Output of a DFT surrogate for known or invented materials (not simulated directly).

monoclinic Ag2PdBa5 (No. 15); ML-DFT-r2SCAN; highest plasma frequency: 1.76 eV
orthorhombic Ga2Cr2La7Sr (No. 25); ML-DFT-r2SCAN; highest plasma frequency: 1.91 eV
La2NiZn4Ga3 (P-4m2); ML-DFT-r2SCAN; highest plasma frequency: 4.44 eV
Y4SnGeN (Cmcm); ML-DFT-r2SCAN; highest plasma frequency: 2.37 eV
monoclinic Au2Pd5V2 (No. 12); ML-DFT-r2SCAN; highest plasma frequency: 2.81 eV
monoclinic Mn2Cu3Ni4 (No. 12); ML-DFT-r2SCAN; highest plasma frequency: 5.38 eV
orthorhombic CoGa4C2 (No. 63); ML-DFT-r2SCAN; highest plasma frequency: 3.81 eV
rhombohedral Pb2Ag5Cd2Nb3 (No. 148); ML-DFT-r2SCAN; highest plasma frequency: 3.19 eV
monoclinic CuAs2S6 (No. 15); ML-r2SCAN+rVV10; highest plasma frequency: 1.50 eV
trigonal IrMn8Nb3 (No. 156); ML-DFT-r2SCAN; highest plasma frequency: 1.15 eV
MgTiCH (P4/mmm); ML-DFT-r2SCAN; highest plasma frequency: 4.35 eV
HfScMo2C3 (Cm); ML-DFT-r2SCAN; highest plasma frequency: 4.01 eV
monoclinic Pt2RuCoSc8 (No. 10); ML-DFT-r2SCAN; highest plasma frequency: 2.46 eV
tetragonal Ti5CrGe4Ir8W3 (No. 115); ML-DFT-r2SCAN; highest plasma frequency: 2.82 eV
orthorhombic Ga2NiMgSr (No. 44); ML-DFT-r2SCAN; highest plasma frequency: 5.28 eV
orthorhombic Zn2Co2Ca7 (No. 65); ML-DFT-r2SCAN; highest plasma frequency: 2.35 eV
Fe2Zr3Hg (P-3m1); ML-DFT-r2SCAN; highest plasma frequency: 3.34 eV
tetragonal Zn3Fe (No. 129); ML-DFT-r2SCAN; highest plasma frequency: 6.60 eV
tetragonal NiZr2Ag (No. 99); ML-DFT-r2SCAN; highest plasma frequency: 4.25 eV
monoclinic Ir3Au2La (No. 12); ML-DFT-r2SCAN; highest plasma frequency: 3.81 eV
orthorhombic Hf13Ba3 (No. 29); ML-DFT-r2SCAN; highest plasma frequency: 2.39 eV
trigonal MoSnTi3Hf4C6 (No. 164); ML-DFT-r2SCAN; highest plasma frequency: 3.22 eV
orthorhombic Mg2Rh5Y (No. 71); ML-DFT-r2SCAN; highest plasma frequency: 4.45 eV
rhombohedral Ag13In4Al12Sr4 (No. 146); ML-DFT-r2SCAN; highest plasma frequency: 3.73 eV
Zr5Ti5Sn6 (Amm2); ML-DFT-r2SCAN; highest plasma frequency: 2.55 eV
Sr2GeBi5 (I4mm); ML-r2SCAN+rVV10; highest plasma frequency: 5.07 eV
Pd8As2P (C2/m); ML-DFT-r2SCAN; highest plasma frequency: 4.31 eV
Y6Pd2Ga (Immm); ML-DFT-r2SCAN; highest plasma frequency: 1.75 eV
tetragonal In2Ni9Sc (No. 123); ML-DFT-r2SCAN; highest plasma frequency: 3.51 eV
monoclinic Al2GaAg8 (No. 11); ML-DFT-r2SCAN; highest plasma frequency: 6.98 eV
tetragonal Ir3Ru (No. 139); ML-DFT-r2SCAN; highest plasma frequency: 9.41 eV
hexagonal Ni3La (No. 194); ML-DFT-r2SCAN; highest plasma frequency: 3.33 eV